Machine-learning estimates, not calculations

At the surrogate r²SCAN+rVV10 level, hexagonal SrAg5(10-10) on a cubic CoO(100) substrate (remark: this method failed a lab check: work of separation) shows a work of separation of 0.92 J/m².

According to surrogate r²SCAN+rVV10, cubic Ca(100) on a cubic ZrRh3(100) substrate has a work of separation of 2.98 J/m².

According to surrogate r²SCAN+rVV10, tetragonal Y2BiO2(001) on a tetragonal LaCuOS(001) substrate (remark: this method failed a lab check: work of separation) has a work of separation of 1.98 J/m².

At the surrogate r²SCAN+rVV10 level, trigonal NiTe2(0001) on a cubic BP(100) substrate (remark: this method failed a lab check: work of separation) shows a work of separation of 1.19 J/m².

According to surrogate r²SCAN+rVV10, hcp Tl(0001) on a hexagonal YCu5(0001) substrate has a work of separation of 1.79 J/m².

According to surrogate r²SCAN+rVV10, cubic KHgF3(100) on a trigonal MgCl2(0001) substrate has a work of separation of 0.23 J/m².

At the surrogate r²SCAN+rVV10 level, cubic GaN(111)A on a chalcopyrite AgAlTe2(103) substrate shows a work of separation of 1.81 J/m².

According to surrogate r²SCAN+rVV10, P-62m Pd2Si(11-21) on I4/mmm TiAl3(101) has a work of separation of 3.59 J/m².